Machine-learning estimates for materials that may not exist (not simulated directly).

* Zn₂BaCs₂O₄ in C2/m: ML-r2SCAN shifted to the HSE06 gap ideal solar cell efficiency η (thickness L = 0.5 μm, direct absorption) 1 %